compound; space group; case; functional; remark; result
Co3VY; I-4m2, No. 119; -; ML-r2SCAN meta-GGA; -; estimated band gap 0.00 eV
WRb2O4; C2/m, No. 12; oxygen vacancy; ML-DD-RSH-CAM; further charges may be stable; transition level ε(0/−) measured from the VBM 7.96 eV
ScSbO4; Cmmm, No. 65; -; ML-r²SCAN, quasi-harmonic to first order; -; mean linear thermal expansion coefficient at 300 K from r2SCAN 4.1 ppm/°C
SnGaCuS4; I-4, No. 82; 300 K; ML-r²SCAN+rVV10; -; lattice thermal conductivity without isotope scattering 9.2 W/m-K
Ga2Sr3Ge4; C2/m, No. 12; -; ML-r2SCAN meta-GGA; -; modulus of rigidity 34.3 GPa
BaH2O; P4/nmm, No. 129; -; ML-r2SCAN meta-GGA; -; hole effective mass mp* 1.12 m_0
β-Al0.75In0.5Ga0.75O3/β-Al0.75In0.25GaO3 on β-Al1.25In0.5Ga0.25O3(010); -; -; an ML model of a dielectric-dependent hybrid + spin-orbit coupling; this method failed a lab check; valence-band edge of the first layer above that of the second layer 0.01 eV
Zn4Te3S; Pmm2; -; ML-r²SCAN+rVV10; -; hole effective mass mp* 0.41 m_0
ordered Mg1.5Zn0.5Ga; Ibam, No. 72; -; ML-r2SCAN meta-GGA; -; modulus of rigidity 25.5 GPa
Rh2Sb on Ge(001); -; -; ML-r²SCAN with HSE06 band edges; this method failed a lab check; Schottky barrier Φn 0.64 eV
AlNaSeS; Cc, No. 9; -; ML-r2SCAN meta-GGA; -; CBM effective mass 0.29 m_0
Tb on InP(110); -; -; ML-r2SCAN meta-GGA; -; specific interface energy γi -3.73 J m⁻²
NiTb2BaO5(103); Immm, No. 71; -; ML-r²SCAN+U+rVV10; 4f levels left out; valence band maximum below the vacuum level 4.75 eV
TiSrAs2O8; C2/m, No. 12; -; ML-r2SCAN meta-GGA; -; static relative permittivity 18.2
Ba2Ge3(023); Cmcm, No. 63; -; ML-r2SCAN meta-GGA; -; electron work function 2.55 eV
RhCo2Cr; I-4m2, No. 119; -; ML-r2SCAN meta-GGA; -; E_form 0.06 eV atom⁻¹